Approximate values: calculated results with some random noise added.

The approximate r²SCAN with HSE06 band edges prediction for the electron barrier of TaSi2 in contact with AlGaSb2(001) (remark: this method failed a lab check: a barrier's change between two contacts on one III–V crystal; this method failed a lab check: a barrier's change between two nitrides or other such compounds on Si or Ge) is 0.77 eV.
For Ga on Hf's site next to Y on Zr's site in HfZrO4 (Pc, an ordered alloy) (remark: Ga_Hf–Y_Zr(-4) can rearrange into a lower defect; some electrons of Ga_Hf–Y_Zr(-4) may be the host's own; the host may rearrange around Ga_Hf–Y_Zr(-4); some electrons of Ga_Hf(-3) may be the host's own; the host may rearrange around Ga_Hf(-3)), we find the approximate HSE06 binding energy (positive if they attract) (Fermi level at the conduction band's bottom) to be about -0.5 eV.
If approximate HSE06 is used for the nitrogen-vacancy pair (NO–VIn) in bixbyite In2O3 (Ia-3), the resulting binding energy (positive if they attract) (between neutral defects) is 3.69 eV.
With exchange and correlation described by approximate r2SCAN, the top of the highest hop in which the guest moves for F migration by the vacancy mechanism in SnO (P4/nmm, tetragonal, on O's site, paired with a vacancy of O, charge +1) is about 1.91 eV.
In approximate r2SCAN, the partition energy (inside Ge less inside Si) associated with boron substituted for germanium or silicon at the interface of Ge grown on Si(111) (1.95×10¹⁴ per cm²) is about -0.51 eV.
Density functional theory with approximate r2SCAN puts the binding energy (positive if they attract) (Ag_Zn(-1) + Ga_Zn(+1) → Ag_Zn–Ga_Zn(0)) for Ag on Zn's site next to Ga on Zn's site in wurtzite ZnO (P63mc) at about 0.55 eV.
With the approximate r²SCAN with HSE06 band edges functional, the electron barrier for MoN in contact with O-terminated diamond(100) (remark: this method failed its lab check) works out to 2.95 eV.
As for germanium diffusing interstitially in rhombohedral LiTaO3 (R3c, q = +4), the migration barrier (in all three dimensions) with approximate r2SCAN comes out at 3.27 eV.
If you need the segregation energy (from the interior of In0.5Ga0.5As) for Cd substituting for Al, Ga or In at the In0.5Al0.5As/In0.5Ga0.5As(001) interface (1.44×10¹⁴ per cm²), approximate HSE06 gives -0.05 eV.
With approximate r2SCAN, the segregation energy (from the interior of InP) for cadmium substituted for gallium or indium at the interface between In0.5Ga0.5As and the InP(001) substrate (0.72×10¹⁴ per cm²) is -0.2 eV.
In approximate r²SCAN (VASP, relaxed), the shift of the electron barrier associated with As for Si in plane 2 (site 1, with 3 Ge and 1 Si as neighbours) at a contact of amorphous Ti0.50(Si,Ge)0.50 on Si0.5Ge0.5, wide sample 1 is about -0.06 eV.
The approximate r2SCAN result for the unrelaxed work of separation of HfO2 with a crystalline Ti3Nb overlayer, with 4.5 interfacial O atoms per nm² (remark: a learned potential made the glass) is 4.1 J/m².
As for HfO2 with a crystalline Mo3WN4 overlayer, with 7 interfacial O atoms per nm² (remark: a learned potential made the glass), the unrelaxed work of separation with approximate r2SCAN comes out at about 3.2 J/m².
The migration barrier (along [0 0 1]) for Mg migration by the interstitial mechanism in TiO2 (P42/mnm, rutile, charge +2), according to approximate r2SCAN, is about 0.57 eV.
With exchange and correlation described by approximate HSE06 with spin–orbit coupling, the hole barrier from the first layer into the second for the MgSe/Hg0.625Mg0.375S0.75Te0.25 heterojunction, (110) orientation, at the in-plane lattice constant of InP is about -1.03 eV.
The approximate HSE06 number for the binding energy (positive if they attract) (Mg_Zn(0) + Sn_Zn(+2) → Mg_Zn–Sn_Zn(+2)) of the magnesium-tin pair (MgZn–SnZn) in ZnO (zinc oxide) is -0.1 eV.
